Machine-learning estimates, not calculations

ML-predicted HSE06 gives a Zn-for-Si substitution neighboring a Ca-for-Si substitution in disilicon dinitride oxide in Cmc21 a complex binding energy for Fermi energy at the valence band edge (positive if bound) of 1.21 eV. ML-HSE06 gives the Co interstitial neighboring the Be interstitial in alpha-aluminium oxide (remark: shallow levels aren't counted) a (+/0) defect level above the top of the valence band of 6.79 eV.